Values estimated by a neural network for possibly hypothetical materials (not calculations)

a cubic ScN(100)/cubic CaF2(110) junction was studied in ML-r2SCAN+rVV10 (remark: this method failed a lab check), where its interfacial work of separation equals 0.83 J m-2.
a hexagonal VB2(10-11)/orthorhombic Sr2PdO3(001) junction was studied in ML-r2SCAN+rVV10 (remark: this method failed a lab check), where its interfacial work of separation equals 0.94 J m-2.
Within ML-r2SCAN+rVV10, P4mm PbTiO3(100) on Pmc21 ScAlN2(010) [wurtzite (10-10)], fit 2 (remark: this method failed a lab check) is found to have an interfacial work of separation of 2.34 J m-2.
Fm-3m TiC(100) on F-43m InP(110) was studied in ML-r2SCAN+rVV10 (remark: this method failed a lab check), where its interfacial work of separation equals 0.94 J m-2.
Within ML-r2SCAN+rVV10, a cubic CoS2(100)/cubic Ir3Ge7(100) junction (remark: this method failed a lab check) is found to have an interfacial work of separation of 1.32 J m-2.
an orthorhombic Cu3Al(100)/hexagonal InN(0001)A junction was studied in ML-r2SCAN+rVV10 (remark: this method failed a lab check), where its interfacial work of separation equals 2.57 J m-2.
Pm-3m YAg(111) on P63/mmc InSe(0001) was studied in ML-r2SCAN+rVV10 (remark: this method failed a lab check), where its interfacial work of separation equals 2.28 J m-2.
Within ML-r2SCAN+rVV10, a tetragonal Cr5B3(001)/cubic CsF(110) junction (remark: this method failed a lab check) is found to have an interfacial work of separation of 0.88 J m-2.
Within ML-r2SCAN+rVV10, a cubic Co2FeSi(110)/orthorhombic Zn2SnO4(001) [spinel (100)] junction (remark: this method failed a lab check) is found to have an interfacial work of separation of 1.76 J m-2.
Within ML-r2SCAN+rVV10, a monoclinic La2SiO5(100)/rhombohedral AgInO2(01-12) junction (remark: this method failed a lab check) is found to have an interfacial work of separation of 1.03 J m-2.
Within ML-r2SCAN+rVV10, a rhombohedral Sb(0001)/tetragonal Zr2Si(211) junction (remark: this method failed a lab check) is found to have an interfacial work of separation of 1.63 J m-2.
Within ML-r2SCAN+rVV10, P21/m HfSe3(001) on P42/mnm MgF2(100) (remark: this method failed a lab check) is found to have an interfacial work of separation of 0.21 J m-2.
an orthorhombic ZnSb(010)/cubic CdS(100) junction, coincidence cell 2 was studied in ML-r2SCAN+rVV10 (remark: this method failed a lab check), where its interfacial work of separation equals 0.86 J m-2.
a monoclinic Pt5Se4(10-2)/cubic Mo3Si(110) junction was studied in ML-r2SCAN+rVV10 (remark: this method failed a lab check), where its interfacial work of separation equals 3.43 J m-2.
Pm-3m RuAl(111) on I-4 Cu2ZnSnS4(100) was studied in ML-r2SCAN+rVV10 (remark: this method failed a lab check), where its interfacial work of separation equals 3.03 J m-2.
Within ML-r2SCAN+rVV10, Pnma NiGe(101) on P63/m Si3N4(10-10) (remark: this method failed a lab check) is found to have an interfacial work of separation of 2.28 J m-2.